Calculated results with some random noise added

Formula & Space group & Case & Method & Remark & Complex binding energy, Al_Zr(0) + Si_Zr(+1) → Al_Zr–Si_Zr(+1) [eV] \\
\hline
monoclinic ZrO2 & P21/c & Al on the Zr site next to Si substituting for Zr & approximate HSE06 & the host may rearrange around Al_Zr–Si_Zr(+1) & 1.18 \\